Values estimated by a neural network (not calculations):

[ML-r2SCAN+rVV10] H3O4N (space group R-3): conduction-band density-of-states effective mass = 9.0 m₀
[ML-r2SCAN+rVV10] ZrZnBi2O6 (space group P2_1/c): conduction-band density-of-states effective mass = 0.97 m₀
[ML-r2SCAN+rVV10] Ca3SiTe4 (space group Pmmm): conduction-band density-of-states effective mass = 0.91 m₀
[ML-r2SCAN] AlNiAgPtF9 (space group Cmc21): conduction-band density-of-states effective mass = 12.8 m₀
[ML-r2SCAN] zircon-type VErO4: conduction-band density-of-states effective mass = 1.23 m₀
[ML-r2SCAN] AcBaF5 (space group C2/c): conduction-band density-of-states effective mass = 0.65 m₀
[ML-r2SCAN] RbPbGaF6 (space group P312): conduction-band density-of-states effective mass = 1.01 m₀
[ML-r2SCAN+rVV10] Na2Sb5O3Se2C2P2F9 (space group P-1): conduction-band density-of-states effective mass = 2.49 m₀
[ML-r2SCAN+rVV10] AlInH4Br2 (space group C2/m): conduction-band density-of-states effective mass = 0.98 m₀
[ML-r2SCAN] Tl32Np7ZrO40 (space group P-1): conduction-band density-of-states effective mass = 4.6 m₀
[ML-r2SCAN+U+rVV10] Mn3OF11 (space group P1): conduction-band density-of-states effective mass = 8.4 m₀
[ML-r2SCAN] Rb4TlRh3O8 (space group R-3m): conduction-band density-of-states effective mass = 1.38 m₀
[ML-r2SCAN+U] Ge11O14 (space group P-1): conduction-band density-of-states effective mass = 1.91 m₀
[ML-r2SCAN] SrCrSeO6 (space group P-31c): conduction-band density-of-states effective mass = 13.4 m₀
[ML-r2SCAN+rVV10] Sn2EuBr6 (space group R-3m): conduction-band density-of-states effective mass = 0.49 m₀
[ML-r2SCAN] SnCuCaF6 (space group P3): conduction-band density-of-states effective mass = 12.7 m₀
[ML-r2SCAN] SnTiMg2O6 (space group C2/m): conduction-band density-of-states effective mass = 1.70 m₀
[ML-r2SCAN+U+rVV10] Na2CdBr2Cl2 (space group Cmmm): conduction-band density-of-states effective mass = 0.39 m₀
[ML-r2SCAN+rVV10] CrI2F (space group R3m): conduction-band density-of-states effective mass = 3.1 m₀
[ML-r2SCAN+rVV10] Cd4Ca8P3Se2S4Cl3 (space group Cc): conduction-band density-of-states effective mass = 0.43 m₀
[ML-r2SCAN] SnSb2O7 (space group Pnna): conduction-band density-of-states effective mass = 0.248 m₀
[ML-r2SCAN+rVV10] GaLiCs2P2 (space group Ibam): conduction-band density-of-states effective mass = 0.91 m₀
[ML-r2SCAN] LuBi12Sc11O48 (space group C2): conduction-band density-of-states effective mass = 0.42 m₀
[ML-r2SCAN] CaAc2O4 (space group P-1): conduction-band density-of-states effective mass = 0.47 m₀